Surrogate-model predictions

We ran surrogate DFT-HSE06 on the Zn$_{\mathrm{Ga}}$–Mo$_{\mathrm{Ga}}$ center in beta-Ga$_{2}$O$_{3}$ (C2/m) (remark: shallow levels aren't counted) and found that its transition level above valence band (+2/+1) is 1.75 eV.
When a vacancy of O next to interstitial Ni in α-Al2O3 (R-3c) is calculated with ML-estimated DFT-HSE06 (remark: shallow levels aren't counted), the transition level above valence band (+5/+4) is 0.05 eV.